Task: estimate the ML-r²SCAN+rVV10 result for Bi3AsSe3 (P21/m).
Answer: stiffness matrix element C$_{12}$ 17 GPa

Q: What does ML-r²SCAN+U shifted to the HSE06 gap give for MnPtRh$_2$O$_6$ (R3)?
A: The direct contribution to the absorption coefficient at 589 nm is 1.9 per μm.